C6H12FeN8O8 (space group P-1)
functional: ML-r²SCAN and r²SCAN+rVV10
static dielectric constant ε0: 5.2

CsCoF3 (space group C2/m)
functional: ML-r²SCAN+U and HSE06
static dielectric constant ε0: 7

HfO(NO3)2 (space group P-1)
functional: ML-r²SCAN, with HSE06's ε∞
static dielectric constant ε0: 6.1

MgAg21As7Se29 (space group P3)
functional: ML-r²SCAN and r²SCAN+rVV10
static dielectric constant ε0: 13

Sr2CrO4 (space group P2_1/c)
functional: ML-r²SCAN+U and HSE06
static dielectric constant ε0: 15

CuBiP2S6 (space group P-1)
functional: ML-r²SCAN and r²SCAN+rVV10
static dielectric constant ε0: 23

Cs3Re3Se4I4 (space group Fm-3m)
functional: ML-r²SCAN and r²SCAN+rVV10
static dielectric constant ε0: 6.3

BaBiS3 (space group P2_12_12_1)
functional: ML-r²SCAN and r²SCAN+rVV10
static dielectric constant ε0: 25

ZnAl3P3Se (space group Pmn2_1)
functional: ML-HSEsol
static dielectric constant ε0: 9

BiLiP2Se6 (space group Imma)
functional: ML-r²SCAN and r²SCAN+rVV10
static dielectric constant ε0: 16

SN2O5 (space group Cm)
functional: ML-HSE06 hybrid DFT
static dielectric constant ε0: 4.3

RuGe (space group P213)
functional: ML-r²SCAN0
static dielectric constant ε0: 37

FeCrO3 (space group C2/c)
functional: ML-PBEsol+U
static dielectric constant ε0: 17

AuNa2PS4 (space group I-42m)
functional: ML-r2SCAN meta-GGA
static dielectric constant ε0: 12

ordered Hf0.25Ti0.75O2 (space group P2)
functional: ML-r²SCANh
static dielectric constant ε0: 49

Mg2In3GaO8 (space group C2/m)
functional: ML-r2SCAN meta-GGA
static dielectric constant ε0: 10